Estimates, from a fitted model

Columns: ML-estimated thermal conductivity [W/(m K)]; ML-estimated bulk modulus [GPa]; ML-estimated shear modulus [GPa]
Sn2SO6 = 3.45, 36, 18.1
Al0.96In0.04As = 28.9, 73, 41.3
CrIO = 5.8, 30, 23.3
BiCaSrS3F = 1.00, 50, 26.9
CdAg2GeSe4 = 0.55, 49, 14.5
Cs0.25K0.75O1.87 = 1.11, 23, 8.0
NbPr3SiO9 = 1.22, 120, 60
CoVGe (space group F-43m) = 13.9, 160, 84
Al2GeO5 = 8.5, 160, 92
LaSiSbO6 = 5.2, 140, 67
Zn0.97Be0.03Se = 8.7, 66, 29.6
Ir2Re2O7 = 11.7, 280, 109
Ag3HfS3.5Se0.5 = 0.359, 52, 15.3
CuBaS2 = 1.09, 51, 24.7
Mg2YbGe2 = 3.93, 57, 34.8
Sn2CrI7 = 0.501, 16, 8.2
GaOCl = 6.4, 32, 21.2
Ba0.29Sr0.71SnO3 = 3.22, 170, 94
BiCuSe2 = 0.76, 50, 19.7
ZrNa8H2Te3O16 = 1.40, 61, 36.3
NiSbSeO = 5.3, 59, 28.0
MgSnAs2 = 5.6, 54, 23.6
Ho7RbTe11 = 1.05, 37, 19.9
PtAs3 = 9.7, 150, 70